* tetragonal Dy3Si12Sn2Os6 in #139: ML-r²SCAN plasma frequency 2.3 eV
* amorphous (MgO)0.734(Al2O3)0.234(La2O3)0.032: ML-r²SCAN (remark: a learned potential made the glass) formation energy -3.0 eV/atom
* I4/m Ti5Te4(110) on C2/c SrAl4O7(100): ML-r²SCAN+rVV10 (remark: this method failed a lab check) work of separation 0.7 J/m²
* triclinic CsZnSe3 (11-1) surface in #2: ML-r²SCAN+rVV10 surface energy 0.3 J/m²
* BiScO3/SrHfO3 on NdScO3(001): an ML model of a dielectric-dependent hybrid + spin-orbit coupling (remark: this method failed a lab check) electron barrier from the first layer into the second 1.6 eV
* orthorhombic Tl2Cu3Ag4F16 in #44: ML-r²SCAN+U (remark: without LO-TO splitting) top optical phonon 510 cm⁻¹
* Fm-3m Mg2Ge(111) on Pna21 MgSiN2(120): ML-r²SCAN+rVV10 with HSE06 band edges valence offset (film less substrate) 2.6 eV
* cubic NaPrTe2 in #227, Mg_Na defect: ML-HSE (remark: further charges may be stable; 4f levels left out) transition level above valence band (+1/0) 1.6 eV
* cubic Y3GaSe6 in #206: ML-r²SCAN (remark: without LO-TO splitting) top optical phonon 238 cm⁻¹
* Sb in R-3m, dilute Zn solute: ML-r²SCAN+rVV10 heat of solution from its element 0.6 eV
* monoclinic Si4ON5H in #8, Va_H defect: ML-r²SCAN with HSE06 band edges (remark: further charges may be stable) transition level above valence band (+1/0) 0.6 eV
* tetragonal BaLa2PtO5 in #127, Cl_O defect: ML-HSE (remark: further charges may be stable) transition level above valence band (0/-1) 3.0 eV
* rhombohedral Ni3S2(10-11)/orthorhombic Sr2In2O5(100) interface: ML-r²SCAN+rVV10 with HSE06 band edges (remark: this method failed a lab check) electron barrier 1.1 eV
* trigonal KCaScBr6 in #163: ML-r²SCAN+rVV10 mean electron mass 21 electron masses
* triclinic BaTcAsO7 in #2: ML-r²SCAN shear modulus 19 GPa
* tetragonal Cd2SnGeP4 in #82, Cr_Sn defect, in the growth that favours it most: ML-r²SCAN with HSE06 band edges (remark: further charges may be stable) formation energy with Fermi level in mid gap 1.4 eV
* orthorhombic Ca4PtCu3 in #25, neutral Va_Ca defect, Ca-rich: ML-r²SCAN defect formation energy 2.0 eV
* orthorhombic Na2HgCl4 in #65: ML-HSE estimated band gap 3.8 eV
* orthorhombic NaInN4 in #22: ML-HSE estimated band gap 2.1 eV
* amorphous (HfO2)0.724(BaO)0.195(Ta2O5)0.081: ML-r²SCAN+rVV10 (remark: a learned potential made the glass) formation energy -3.6 eV/atom
* Y6AgAu2 in P21/c: ML-r²SCAN estimated band gap 0.0 eV
* hexagonal ordered K0.5Li0.5O in #194, neutral Va_O defect, O-rich: ML-r²SCAN defect formation energy 0.8 eV
* VP4/InGaAs2(110) Schottky junction: ML-r²SCAN with HSE06 band edges (remark: this method failed a lab check) electron barrier 0.0 eV
* triclinic InGa3P4H2Br2 in #1: ML-r²SCAN+rVV10 shear modulus 17 GPa
* hexagonal Nb2GaC in #194: ML-r²SCAN estimated band gap 0.0 eV
* Ga0.3125In0.6875As/Al0.75In0.25As, pseudomorphic on In0.375Ga0.625As(001): ML-HSE06 + spin-orbit coupling (remark: this method failed a lab check) hole barrier from the first layer into the second 0.5 eV
* monoclinic Zr3Ru2OsSi3 in #10: ML-r²SCAN bulk modulus 208 GPa
* orthorhombic NiIn2NF5 in #31: ML-r²SCAN+rVV10, without spin-orbit coupling, over all directions mean electron mass 0.4 electron masses
* LaCoGe2 in Cmcm, (010) surface: ML-r²SCAN surface energy 1.3 J/m²
* monoclinic BaSrYTaO6 in #4: ML-GGA-PBEsol bulk modulus 144 GPa
* F-43m GaSb(110) on R-3 CaPdF6(01-12): ML-r²SCAN+rVV10 (remark: this method failed a lab check) work of separation 1.5 J/m²
* Cu(111)/orthorhombic perovskite-structured CaSnO3(001) interface: ML-r²SCAN+rVV10 with HSE06 band edges electron barrier 0.8 eV